# Predictions of a model fitted to DFT for possibly hypothetical materials (not simulated directly)

[ML-r²SCAN with HSE06 band edges] WIr–β-Ga2O3(-201) interface (remark: this method failed a lab check): electron barrier = 0.35 eV
[ML-r²SCAN with HSE06 band edges] V–SiGe(110) interface (remark: this method failed a lab check): electron barrier = 0.63 eV
[ML-r²SCAN with HSE06 band edges] PdGa–InP(001) interface (remark: this method failed a lab check): electron barrier = 0.45 eV
[ML-r²SCAN with HSE06 band edges] TiZn2 on SiGe(001) (remark: this method failed a lab check): electron barrier = 0.52 eV
[ML-r²SCAN with HSE06 band edges] LaIr5–N-terminated diamond(001) interface (remark: this method failed a lab check): electron barrier = 3.37 eV
[ML-r²SCAN with HSE06 band edges] La3Sn7–CdZnTe2(001) interface (remark: this method failed a lab check): electron barrier = 0.21 eV
[ML-r²SCAN with HSE06 band edges] W2B–CdSe(0001) interface (remark: this method failed a lab check): electron barrier = -0.48 eV
[ML-r²SCAN with HSE06 band edges] Hf2Au on Ge(001) (remark: this method failed a lab check): electron barrier = 0.41 eV
[ML-r²SCAN with HSE06 band edges] TaSi2 on O-terminated diamond(111) (remark: this method failed a lab check): electron barrier = 2.69 eV
[ML-r²SCAN with HSE06 band edges] LaTe–InP(001) interface (remark: this method failed a lab check): electron barrier = 0.21 eV
[ML-r²SCAN with HSE06 band edges] Sc5Si3–ZnO(10-10) interface (remark: this method failed a lab check): electron barrier = -0.25 eV
[ML-r²SCAN with HSE06 band edges] ZrSi–c-BN(001) interface (remark: this method failed a lab check): electron barrier = 3.29 eV
[ML-r²SCAN with HSE06 band edges] LaNi3–Ge(001) interface (remark: this method failed a lab check): electron barrier = 0.31 eV
[ML-r²SCAN with HSE06 band edges] La3Sn7–4H-SiC(000-1) interface (remark: this method failed a lab check): electron barrier = 2.44 eV
[ML-r²SCAN with HSE06 band edges] LaPt5–ZnS(001) interface (remark: this method failed a lab check): electron barrier = 1.41 eV
[ML-r²SCAN with HSE06 band edges] VPd3–AlGaN2(10-10) interface (remark: this method failed a lab check): electron barrier = 1.83 eV